Estimates for ideal, clean interfaces

At the ML-predicted r2SCAN+rVV10 level, tetragonal titanium aluminide (101) covered by tetragonal hafnium dihydride (101) shows a work of separation of 2.97 J/m².
At the ML-predicted r2SCAN+rVV10 level, R-3m Sr3V2O8(01-12) on Pbca ZnAs(001) shows a work of separation of 0.76 J/m².